Estimates, from a fitted model

compound | ML-estimated elastic constant c11 [GPa]
potassium palladium chloride KPdCl3 25